| Compound | Symmetry | Theory | Density [g/cm³] |
|---|---|---|---|
| Ni₅IrSe₁₂ | #12 | ML-r²SCAN+rVV10 | 6.95 |